Estimated by a model fitted to DFT

ML-HSE gives a pair made of scandium at the carbon position and vanadium at the silicon position in 4H-SiC an E_bind ((Sc(C)–vanadium(Si))[0] formed from Sc(C)[0] + vanadium(Si)[0], positive means attraction) of 1.61 eV.

ML-estimated HSE06 predicts that a complex of a Mn_Zr substitution and Sc in place of one Hf atom in HfZrO4 (space group Pc) (an ordered alloy) has a binding energy in the neutral charge state of 0.64 eV.